Machine-learning estimates, not calculations

The Zr_Hf-Cu_i complex in HfO2 (space group Pca21) was studied in estimated HSE06, where its stabilization energy of the pair in Zr_Hf(0) + Cu_i(-1) → Zr_Hf–Cu_i(-1) equals 0.22 eV.

An extra K atom between lattice sites adjacent to Ti substituting for Si in 4H-SiC was studied in estimated HSE06, where its binding energy of the neutral pair equals 1.09 eV.

A complex of substitutional N on the O site and substitutional Zr on the O site at nearest-neighbour separation in monoclinic ZrO2 (space group P21/c) was studied in surrogate HSE06 (remark: shallow levels aren't counted), where its ε(+3/+1) above the valence band maximum equals 3.3 eV.

The N_O-Cu_i pair in theta-Al2O3 (space group C2/m) was studied in estimated HSE06, where its binding energy (positive if they attract) (Fermi level at the conduction band's bottom) equals 0.16 eV.